A fitted model's guesses for possibly hypothetical materials (not simulated directly):

Within ML-r2SCAN+rVV10, Ir(111) deposited on Sr2Si(100) is found to have a smallest cross-interface atomic separation of 2.42 Å.
Ca4NiSi in C2/c was studied in ML-DFT (r2SCAN), where its ⟨ε2^inter⟩ (800–2500 nm) equals 24.4.
As3 Ga1 Pd6 Pt6 Sr4 in R-3m, #166 was studied in ML-DFT (r2SCAN), where its ε2^inter(0.75 eV) equals 39.2.
Br3 Rh1 Te6 in R-3c, #167 was studied in ML-r2SCAN shifted to the HSE06 gap + spin-orbit coupling, where its birefringence in the long-wavelength limit equals 0.35.